According to ML-r2SCAN, Mn₇Ru [Fm3̄m] has a formation enthalpy of -0.04 eV atom⁻¹.

According to ML-r2SCAN, Pr₂PtO₅ [Pbam] has a formation enthalpy of -2.56 eV atom⁻¹.